{"formula": "crystalline Zr3ScN4 on amorphous HfO2 with 4.5 O/nm² between them", "xc": "ML-r²SCAN", "remark": "a learned potential made the glass", "unrelaxed work of separation [J m⁻²]": 4.9}
{"formula": "BaSi3/amorphous Al2O3", "xc": "ML-r²SCAN", "remark": "a learned potential made the glass", "unrelaxed work of separation [J m⁻²]": 1.3}
{"formula": "MnAl/amorphous HfO2", "xc": "ML-r²SCAN", "remark": "a learned potential made the glass", "unrelaxed work of separation [J m⁻²]": 2.0}
{"formula": "Au3Al/amorphous Al2O3", "xc": "ML-r²SCAN", "remark": "a learned potential made the glass", "unrelaxed work of separation [J m⁻²]": 1.2}
{"formula": "SnV/amorphous HfSiO4", "xc": "ML-r²SCAN", "remark": "a learned potential made the glass", "unrelaxed work of separation [J m⁻²]": 0.3}
{"formula": "crystalline HfAlN2/amorphous ZrO2", "xc": "ML-r²SCAN", "remark": "a learned potential made the glass", "unrelaxed work of separation [J m⁻²]": 3.6}
{"formula": "crystalline Ti3Ag on amorphous HfO2", "xc": "ML-r²SCAN", "remark": "a learned potential made the glass", "unrelaxed work of separation [J m⁻²]": 3.8}
{"formula": "LuV/amorphous ZrO2", "xc": "ML-r²SCAN", "remark": "a learned potential made the glass", "unrelaxed work of separation [J m⁻²]": 4.3}
{"formula": "Si3Pd/amorphous HfSiO4", "xc": "ML-r²SCAN", "remark": "a learned potential made the glass", "unrelaxed work of separation [J m⁻²]": 1.1}
{"formula": "largely disordered AlLu/amorphous SiO2", "xc": "ML-r²SCAN", "remark": "a learned potential made the glass", "unrelaxed work of separation [J m⁻²]": 3.0}
{"formula": "Pt3Re/amorphous HfO2", "xc": "ML-r²SCAN", "remark": "a learned potential made the glass", "unrelaxed work of separation [J m⁻²]": 1.7}
{"formula": "ZnZr/amorphous ZrO2", "xc": "ML-r²SCAN", "remark": "a learned potential made the glass", "unrelaxed work of separation [J m⁻²]": 3.1}
{"formula": "V3Nb/amorphous Al2O3", "xc": "ML-r²SCAN", "remark": "a learned potential made the glass", "unrelaxed work of separation [J m⁻²]": 3.1}
{"formula": "crystalline IrBe/amorphous ZrO2, interfacial oxygen 4.5 nm⁻²", "xc": "ML-r²SCAN", "remark": "a learned potential made the glass", "unrelaxed work of separation [J m⁻²]": 3.6}
{"formula": "largely disordered CaMo on amorphous HfSiO4", "xc": "ML-r²SCAN", "remark": "a learned potential made the glass", "unrelaxed work of separation [J m⁻²]": 3.0}
{"formula": "crystalline NbPb on amorphous Al2O3", "xc": "ML-r²SCAN", "remark": "a learned potential made the glass", "unrelaxed work of separation [J m⁻²]": 0.5}
{"formula": "LuTa/amorphous HfSiO4, interfacial oxygen 7 nm⁻²", "xc": "ML-r²SCAN", "remark": "a learned potential made the glass", "unrelaxed work of separation [J m⁻²]": 2.5}
{"formula": "HfNi/amorphous Al2O3", "xc": "ML-r²SCAN", "remark": "a learned potential made the glass", "unrelaxed work of separation [J m⁻²]": 3.1}
{"formula": "Sr3Au/amorphous HfSiO4", "xc": "ML-r²SCAN", "remark": "a learned potential made the glass", "unrelaxed work of separation [J m⁻²]": 2.3}
{"formula": "crystalline Ag3NbN4/amorphous Al2O3, interfacial oxygen 2 nm⁻²", "xc": "ML-r²SCAN", "remark": "a learned potential made the glass", "unrelaxed work of separation [J m⁻²]": 2.1}
{"formula": "crystalline AuMo on amorphous ZrO2", "xc": "ML-r²SCAN", "remark": "a learned potential made the glass", "unrelaxed work of separation [J m⁻²]": 2.0}
{"formula": "FeHf/amorphous HfO2, interfacial oxygen 4.5 nm⁻²", "xc": "ML-r²SCAN", "remark": "a learned potential made the glass", "unrelaxed work of separation [J m⁻²]": 3.8}
{"formula": "crystalline Ta3MoN4 on amorphous HfO2 with 2 O/nm² between them", "xc": "ML-r²SCAN", "remark": "a learned potential made the glass", "unrelaxed work of separation [J m⁻²]": 2.4}
{"formula": "crystalline WAlC2/amorphous SiO2", "xc": "ML-r²SCAN", "remark": "a learned potential made the glass", "unrelaxed work of separation [J m⁻²]": 1.0}
{"formula": "AlSc/amorphous HfO2", "xc": "ML-r²SCAN", "remark": "a learned potential made the glass", "unrelaxed work of separation [J m⁻²]": 3.2}
{"formula": "VCa/amorphous ZrO2", "xc": "ML-r²SCAN", "remark": "a learned potential made the glass", "unrelaxed work of separation [J m⁻²]": 3.3}
{"formula": "PbTa/amorphous HfO2, interfacial oxygen 4.5 nm⁻²", "xc": "ML-r²SCAN", "remark": "a learned potential made the glass", "unrelaxed work of separation [J m⁻²]": 2.0}
{"formula": "crystalline Tc/amorphous ZrO2", "xc": "ML-r²SCAN", "remark": "a learned potential made the glass", "unrelaxed work of separation [J m⁻²]": 2.4}
{"formula": "largely disordered Os3Ca/amorphous HfO2", "xc": "ML-r²SCAN", "remark": "a learned potential made the glass", "unrelaxed work of separation [J m⁻²]": 3.7}
{"formula": "crystalline Sc3HfN4/amorphous Al2O3, interfacial oxygen 2 nm⁻²", "xc": "ML-r²SCAN", "remark": "a learned potential made the glass", "unrelaxed work of separation [J m⁻²]": 3.6}
{"formula": "Au3Os/amorphous ZrO2, interfacial oxygen 4.5 nm⁻²", "xc": "ML-r²SCAN", "remark": "a learned potential made the glass", "unrelaxed work of separation [J m⁻²]": 2.4}
{"formula": "Ag3Ir/amorphous Al2O3", "xc": "ML-r²SCAN", "remark": "a learned potential made the glass", "unrelaxed work of separation [J m⁻²]": 0.6}